# A fitted model's guesses for real and hypothetical materials (not simulated directly)

1. Cr2SnO4 (#166): ML-r2SCAN+U and HSE06 static dielectric constant 12.7
2. Mn3Re2O10 (#167): ML-r²SCAN static dielectric constant 12.1
3. SrBe4SnO7 (F-43m): ML-r²SCAN static dielectric constant 10.6
4. NiAlAtO6 (#102): ML-HSE06 static dielectric constant 12.4
5. CuMg2GaSe4 (#82): ML-r2SCAN and r2SCAN+rVV10 static dielectric constant 8.4
6. ordered Sc2SiPoSe3.5S3.5 (#2): ML-r2SCAN and r2SCAN+rVV10 static dielectric constant 17.6
7. Sr3GaN3 (#176): ML-r²SCAN static dielectric constant 14.0
8. Rb4TiMnPbO8 (#38): ML-r2SCAN, with HSE06's ε∞ static dielectric constant 11.9
9. ZnGa2GeN4 (#31): ML-r2SCANh static dielectric constant 9.6
10. Rb4NaBe2SnTe6 (P-1): ML-r²SCAN static dielectric constant 8.9
11. calcium lanthanum sulfide (#62): ML-r2SCAN and r2SCAN+rVV10 static dielectric constant 17.0
12. La2W4O15 (#14): ML-r2SCAN and HSE06 static dielectric constant 11.3